Machine-learning estimates for materials that may not exist (not first-principles results)

Task: estimate the ML-DFT (r2SCAN) result for Ba<sub>3</sub>Mg<sub>2</sub>Si<sub>3</sub>Ag<sub>4</sub>O<sub>13</sub> in I-4.
Answer: electronic permittivity 3.53